Estimated by a model fitted to DFT

Crystal	Space group	Case	Method	Remark	Result
zinc-blende InP	-	Se on the P site beside As substituting for In	estimated HSE06	shallow levels aren't counted	transition level above valence band (+2/+1) 0.02 eV
litharge-type SnO	-	1NN complex of K at a site normally held by Sn with Sn occupying one O site	ML-estimated HSE06	shallow levels aren't counted	transition level above valence band (+3/+1) 0.56 eV
wurtzite GaN	P63mc	Ca on Ga's site next to Y on Ga's site	estimated HSE06	shallow levels aren't counted	transition level above valence band (0/-1) 0.55 eV
C-type Y2O3	-	vanadium interstitial defect next to a substitutional Na impurity at the Y site	ML-estimated HSE	shallow levels aren't counted	transition level above valence band (+1/0) 3.05 eV